Machine-learning estimates, not calculations

beta-SiC, B substituting for Si paired with Pd replacing a C atom by ML-predicted HSE06 (remark: shallow levels aren't counted) -> +2/+1 level, VBM-referenced 0.23 eV
wurtzite ZnO (space group P63mc), nearest-neighbor pair of Mg at a Zn site and Fe on the Zn site by estimated HSE06 (remark: shallow levels aren't counted) -> +1/0 level, VBM-referenced 1.82 eV
tetragonal rutile SnO2, single O vacancy directly beside the Mn_i defect by ML-predicted HSE06 (remark: shallow levels aren't counted) -> transition level for +5/+4 relative to the VBM 0.59 eV
rhombohedral LaAlO3, C_Al-Ge_La pair by ML-HSE06 (remark: shallow levels aren't counted) -> location of ε(-2/-4) above the valence band edge 5.01 eV